Estimated by a model fitted to DFT

crystal; functional; ideal work of separation (W_sep) [J m⁻²]
Pm-3m Ni3Ge(100) on P42/n Zr3Ge(100); ML-estimated r2SCAN+rVV10; 4.56
CaSb2O6 (10-12) (P-31m)/CaGeN2 (110) (I-42d) interface; ML-estimated r2SCAN+rVV10; 1.77